ML-DFT-r2SCAN gives CrHfN2 (P4/mmm, #123) a formation energy of -1.3 eV per atom.